Estimated by a model fitted to DFT

At the estimated r²SCAN+rVV10 level, ZrRh3(111) (Pm-3m)/GaS(0001) (P63/mmc) (remark: this method failed a lab check: work of separation) shows an interface separation energy of 1.35 J m-2. According to estimated r²SCAN+rVV10, C2/c GdNbO4(010) on R-3m NaHF2(01-12) has an interface separation energy of 0.64 J m-2. According to estimated r²SCAN+rVV10, WSi2(101) (I4/mmm)/LaS(100) (Fm-3m) has an interface separation energy of 2.03 J m-2. According to estimated r²SCAN+rVV10, LiI(111) (Fm-3m)/InP(110) (F-43m) has an interface separation energy of 0.34 J m-2. At the estimated r²SCAN+rVV10 level, Nb3Pt(110) (Pm-3n)/Hf(10-10) (P63/mmc) shows an interface separation energy of 4.46 J m-2. According to estimated r²SCAN+rVV10, Rh(001) in contact with TaN-terminated tungsten carbide-type TaN(10−11) (remark: this method has passed no lab check, and failed one on pairs that react) has a work of interfacial separation per unit area of 4.37 J m-2. According to estimated r²SCAN+rVV10, I4/mcm Mo5Si3(110) on Fm-3m Pd(111) has an interface separation energy of 4.7 J m-2. According to estimated r²SCAN+rVV10, ScTe(10-10) (P63/mmc)/InSe(0001) (R3m) (remark: this method failed a lab check: work of separation) has an interface separation energy of 0.17 J m-2. According to estimated r²SCAN+rVV10, Ba2ZnN2(110) (I4/mmm)/HfSiO4(100) (I41/amd) has an interface separation energy of 0.74 J m-2. According to estimated r²SCAN+rVV10, TaGe2(0001) (P6222)/ZnGeO3(0001) (R-3) (remark: this method failed a lab check: work of separation) has an interface separation energy of 1.38 J m-2. According to estimated r²SCAN+rVV10, Nb3B2(100) (P4/mbm)/Co(111) (Fm-3m) has an interface separation energy of 4.62 J m-2. At the estimated r²SCAN+rVV10 level, PtSn2(110) (Fm-3m)/Sn(100) (I41/amd) shows an interface separation energy of 1.05 J m-2. According to estimated r²SCAN+rVV10, CoSn(0001) (P6/mmm)/SrGa4(112) (I4/mmm) has an interface separation energy of 2.38 J m-2. At the estimated r²SCAN+rVV10 level, P4/mmm MnIr(110) on Pm-3m PbTiO3(110) (remark: this method failed a lab check: work of separation) shows an interface separation energy of 1.96 J m-2. According to estimated r²SCAN+rVV10, MgV2O6(10-1) (C2/m)/NaN3(11-20) (R-3m) has an interface separation energy of 0.55 J m-2. According to estimated r²SCAN+rVV10, Ag2F(01-11) (P-3m1)/CoPt(100) (P4/mmm) has an interface separation energy of 2.23 J m-2. At the estimated r²SCAN+rVV10 level, CrB(010) (Cmcm)/BaZnF4(110) (Cmc21) (remark: this method failed a lab check: work of separation) shows an interface separation energy of 1.34 J m-2. According to estimated r²SCAN+rVV10, MgMoN2(0001) (P63/mmc)/Fe2O3(0001) (R-3c) has an interface separation energy of 3.36 J m-2. According to estimated r²SCAN+rVV10, HfSiS(001) (P4/nmm)/NbSe2(0001) (P63/mmc) has an interface separation energy of 0.35 J m-2. At the estimated r²SCAN+rVV10 level, Pnma IrSi(010) on P63/mmc Sr(0001) shows an interface separation energy of 2.54 J m-2. At the estimated r²SCAN+rVV10 level, Ir2Si(010) (Pnma)/Cu2GeS3(010) (Cc) (remark: this method failed a lab check: work of separation) shows an interface separation energy of 1.97 J m-2. At the estimated r²SCAN+rVV10 level, YMg(100) (Pm-3m)/NbP(001) (I41md) shows an interface separation energy of 3.17 J m-2. According to estimated r²SCAN+rVV10, P4/mmm K2PdCl4(100) on R-3m KDyS2(0001) has an interface separation energy of 0.78 J m-2. According to estimated r²SCAN+rVV10, Ca(001) on IrO2(101) (rutile structure) (remark: this method has passed no lab check, and failed one on pairs that react) has a work of interfacial separation per unit area of 3.74 J m-2. At the estimated r²SCAN+rVV10 level, Co2FeSi(110) (Fm-3m)/ScGe(010) (Cmcm) shows an interface separation energy of 2.89 J m-2. At the estimated r²SCAN+rVV10 level, Pt(001) in contact with Ni2B(101) (remark: this method has passed no lab check, and failed one on pairs that react) shows a work of interfacial separation per unit area of 4.34 J m-2. At the estimated r²SCAN+rVV10 level, W(100) (Im-3m)/LiC(011) (Immm) (remark: this method failed a lab check: work of separation) shows an interface separation energy of 2.66 J m-2. At the estimated r²SCAN+rVV10 level, LiH(100) (Fm-3m)/SrTiO3(100) (Pm-3m) shows an interface separation energy of 1.55 J m-2. According to estimated r²SCAN+rVV10, MgI2(0001) (P-3m1)/Ge2Sb2Te5(0001) (P-3m1) has an interface separation energy of 0.23 J m-2. According to estimated r²SCAN+rVV10, I-42d CuBS2(110) on Fm-3m YN(100) has an interface separation energy of 0.69 J m-2. According to estimated r²SCAN+rVV10, GaAs(110) (F-43m)/CuAlS2(101) (I-42d) has an interface separation energy of 0.77 J m-2. According to estimated r²SCAN+rVV10, NbAs(101) (I41md)/Na(111) (Im-3m) has an interface separation energy of 1.5 J m-2.